Task: estimate the ML-DFT-r2SCAN result for Y5AgS8 in I-4.
Answer: electronic dielectric constant 7.5

Task: estimate the ML-DFT-HSE06 result for an O-site vacancy in monoclinic C7H3CdNO4 in P21/c, #14 (remark: further charges may be stable).
Answer: trap level Et − Ev (1+/0) 1.8 eV

Q: What does ML-r2SCAN and HSE06 give for monoclinic CsSr4YAs4 in P21/m, #11?
A: The electronic dielectric constant is 6.1.

Task: estimate the ML-DFT-HSE06 result for LaMn7Zn3W3N14 in Pmn21.
Answer: predicted bandgap energy 2.2 eV

Q: What does ML-r2SCAN+rVV10 give for a-Al69H20N11 (1.936 g/cm3) (remark: a learned potential made the glass)?
A: The Young's modulus is 82 GPa.

Task: estimate the ML-r2SCAN+rVV10 result for orthorhombic MnNb2Se5 in Cmcm, #63.
Answer: predicted bandgap energy 0.0 eV

Q: What does ML-DFT-r2SCAN give for Ga69Si20Ni11 amorphous alloy (remark: a learned potential made the glass)?
A: The formation energy relative to the pure elements is 0.1 eV atom⁻¹.

Q: What does ML-r2SCAN on a learned potential's paths give for Si migration by the interstitial mechanism in HfSi in Fm-3m (path: the easiest)?
A: The barrier height for migration is 0.6 eV.

Q: What does ML-DFT-r2SCAN give for rhombohedral V3Rh3Al2 in R3m, #160?
A: The bulk elastic modulus is 206 GPa.

Q: What does ML-DFT-r2SCAN give for tetragonal La5Co7Si2 in I4/mmm, #139?
A: The bulk elastic modulus is 70 GPa.

Q: What does ML-DFT-r2SCAN give for tetragonal MnFe2Pd in P4mm, #99?
A: The predicted bandgap energy is 0.0 eV.

Q: What does ML-DFT-r2SCAN give for monoclinic Ta7Se2S in Cm, #8?
A: The shear modulus of elasticity is 49 GPa.

Task: estimate the ML-DFT-HSE06 result for tetragonal Ba2AlHfO6 in P4/mmm, #123.
Answer: predicted bandgap energy 0.0 eV

Q: What does ML-r2SCAN+rVV10 give for the tetragonal CuC8H16S4I(001) surface in I4, #79?
A: The surface formation energy is 0.2 J/m2.

Task: estimate the ML-r2SCAN+U result for Cr2GeO5 in P-1 (remark: without LO-TO splitting).
Answer: ω_max(Γ) 823 cm^-1

Task: estimate the ML-DFT-r2SCAN result for monoclinic U2Zn2Sn in P2/m, #10.
Answer: E_form -0.2 eV atom⁻¹

Q: What does ML-DFT-r2SCAN give for Ga5Al15O26 in R-3m?
A: The predicted bandgap energy is 2.0 eV.

Q: What does ML-DFT-r2SCAN give for orthorhombic ScNbBC in Cmcm, #63?
A: The electron-phonon resistivity at 300 K is 31 μΩ-cm.

Task: estimate the ML-HSE06 + SOC result for In0.0625Ga0.9375As0.0625Sb0.9375/In0.75Al0.25As0.125P0.875 on InP(001) (remark: this method failed a lab check).
Answer: conduction-band edge of In0.75Al0.25As0.125P0.875 above that of In0.0625Ga0.9375As0.0625Sb0.9375 -0.2 eV

Q: What does ML-DFT-r2SCAN give for the monoclinic Zn2Pb3O8(001) surface in C2/m, #12?
A: The ionisation energy is 7.4 eV.

Task: estimate the ML-DFT-r2SCAN result for rhombohedral Sr3P2H4 in R-3m, #166.
Answer: me* 0.6 m_0

Q: What does ML-DFT-r2SCAN give for a film of AgY on a-ZrO2 (remark: a learned potential made the glass; this method failed a lab check)?
A: The Φm,eff is 3.6 eV.

Q: What does ML-DFT-HSE06 give for LiPaWO6 in Pbcn?
A: The E_form is -2.8 eV atom⁻¹.

Task: estimate the ML-r2SCAN+rVV10 result for a film of Fm-3m gold(110) on I41/a calcium tungstate (001) (remark: this method failed a lab check).
Answer: ideal work of separation 0.5 J/m2